Machine-learning estimates, not calculations

compound, symmetry, system, method, remark, result
rhombohedral LaAlO3, -, 1NN complex of Nb on the Al sublattice with P substituting for La, ML-HSE06, shallow levels aren't counted, thermodynamic charge transition level (-1/-2) from the valence band 4.29 eV
α-quartz SiO2, P3221, nearest-neighbor pair of a fluorine interstitial and phosphorus on the oxygen site, ML-estimated HSE06, shallow levels aren't counted, thermodynamic charge transition level (+1/0) from the valence band 2.87 eV
bixbyite In2O3, Ia-3, nearest-neighbour pair of S at a site normally held by O and the C_O substitutional defect, ML-HSE06, shallow levels aren't counted, transition level above valence band (+6/+4) 1.19 eV
polar orthorhombic HfO2, -, Mn_i defect next to one Mo atom in place of a host Hf atom, estimated HSE06, shallow levels aren't counted, +4/+3 ionization level above the VBM 2.11 eV
4H-SiC, -, B on Si's site next to interstitial F, ML-predicted HSE06, shallow levels aren't counted, transition level above valence band (0/-2) 2.16 eV
fluorite CaF2, -, C substituting for F with a single F atom replacing Ca as its nearest neighbour, ML-predicted HSE06, shallow levels aren't counted, transition level above valence band (-1/-2) 6.11 eV
monoclinic ZrO2, P21/c, O vacancy paired with interstitial Mn, estimated HSE06, shallow levels aren't counted, transition level above valence band (+5/+4) 1.55 eV
zinc-blende GaAs, F-43m, "Se substituting for As next to an extra, interstitial Co atom", estimated HSE06, shallow levels aren't counted, E(+2/0) − E_VBM 1.21 eV
HfZrO4, Pc, "Ba at a site normally held by Hf in the first coordination shell of the C interstitial, an ordered alloy", ML-estimated HSE06, shallow levels aren't counted, ε(+2/-2) above the valence band maximum 3.39 eV
β-Ga2O3, -, Fe on the Ga site paired with Mo on the Ga site, ML-HSE06, shallow levels aren't counted, ε(+3/+2) referenced to the valence band edge 1.24 eV
silicon, -, interstitial C atom as a nearest neighbour of a vacancy on the Si sublattice, ML-estimated HSE06, shallow levels aren't counted, E(+1/0) − E_VBM 0.27 eV
bulk 2H-MoS2, -, N at a site normally held by S and the S monovacancy side by side, ML-predicted HSE06, shallow levels aren't counted, thermodynamic charge transition level (-1/-2) from the valence band 1.03 eV
wurtzite AlN, P63mc, Se_N-Fe_i pair, ML-predicted HSE06, shallow levels aren't counted, 0/-1 charge-state transition energy above the VBM 5.56 eV
diamond (C), -, Na_i defect with the Na interstitial as its nearest neighbour, ML-predicted HSE06, shallow levels aren't counted, thermodynamic charge transition level (+2/0) from the valence band 4.46 eV
alpha-Al2O3, R-3c, Li_Al-N_i complex, ML-estimated HSE06, shallow levels aren't counted, transition level above valence band (-2/-3) 4.84 eV
Si2N2O, Cmc21, C-on-N substitution next to one P atom in place of a host O atom, ML-estimated HSE06, shallow levels aren't counted, +2/+1 thermodynamic level (from VBM) 0.76 eV